Estimated by a model fitted to DFT

{"compound": "polar orthorhombic HfO2", "system": "W_Hf-Cr_i complex", "method": "estimated HSE06", "remark": "shallow levels aren't counted", "ε(+5/+4) − E_V [eV]": 1.57}